According to ML-r²SCAN, SrTi2 [P6/mmm] (remark: without LO-TO splitting) has a top optical phonon of 234 cm⁻¹.
According to ML-HSE06, La3NdS6Sc2Se3 [P2_1/m] has an electronic permittivity of 6.94.
According to ML-r²SCAN+rVV10 with HSE06 band edges, Mg(0001) deposited on fluorite-type SrF2(111) has an electron barrier of 2.14 eV.
At the ML-r²SCAN+rVV10 level, ordered Na0.5K1.5AuP [Pm] shows a mean electron mass of 0.32 electron masses.
According to ML-r²SCAN, TaV2B4 [Immm] has a plasma frequency of 4.95 eV.
At the ML-r²SCAN level, C6Nb2Si3Ta3Zr4 [P6_3/mmc] shows an energy of formation of -0.82 eV per atom.
At the ML-r²SCAN level, Zn2In2AlAs3Te2 [C2] shows an electronic permittivity by r2SCAN of 9.6.
According to ML-r²SCAN, W59B30Zn7Mo4 glass (remark: a learned potential made the glass) has a density of 15.56 g/cm³.
According to ML-r²SCAN, B/Co site exchange in B4Co [C222_1] (charge: 0) has an energy to exchange two nearby atoms of 2.67 eV.
According to ML-r²SCAN+rVV10, amorphous Ag21Ge14Te65 (remark: a learned potential made the glass) has a Young's modulus of 30.2 GPa.
At the ML-r²SCAN+rVV10 level, Ba4O2V [Ima2] shows a bulk modulus of 18.1 GPa.
At the ML-r²SCAN+rVV10 level, As3RbSi3(001) surface [Pnma] shows an ionization potential of 2.83 eV.
At the ML-r²SCAN+rVV10 level, bilayer CuTe2 (remark: this method failed a lab check) shows a work of separation of 0.491 J/m².
According to ML-r²SCAN, strontium yttrium niobate [Fm-3m] has an electronic permittivity of 4.20.
According to ML-r²SCAN+U, FeO6RhSr3 [R-3c] has a hole mass of 4.8 m_e.
According to ML-r²SCAN with HSE06's shift, amorphous S79In16Ge5 (remark: a learned potential made the glass; this method failed a lab check) has a predicted Tauc gap of 2.02 eV.
According to ML-r²SCAN with HSE06 band edges, the Mg_{In} defect in ordered CuIn0.5Ga0.5O2 [P-3m1] (optimal growth conditions for forming the defect) (remark: further charges may be stable) has a formation energy with Fermi level in mid gap of -0.16 eV.
According to ML-r²SCANh, ClH5Sr3 [Cmcm] has an electronic permittivity of 3.50.
At the ML-HSE06 level, the Te_{P} defect in AlPTeZn [R3m] (remark: further charges may be stable) shows a transition level above valence band (+1/0) of 1.98 eV.
According to ML-r²SCAN, quasi-harmonic to first order, AsLiZr [P6_3/mmc] has a mean linear thermal expansion at 300 K by r2SCAN of 13.2 10⁻⁶/K.
At the ML-r²SCAN+rVV10 level, P42/n Ag4SiO4(110) on Pnma PtSi(100) (remark: this method failed a lab check) shows a work of separation of 2.33 J/m².
According to ML-r²SCAN, CaSn2GaS4 [P42/mcm] has a plasma frequency of 3.51 eV.
According to ML-r²SCAN, amorphous Co69P24Mg7 (remark: a learned potential made the glass) has a density of 7.28 g/cm³.
According to ML-r²SCAN+rVV10, amorphous SiO2-Al2O3-HfO2 (molar ratio 88.5:4.2:7.3) (remark: a learned potential made the glass) has a formation energy of -3.02 eV/atom.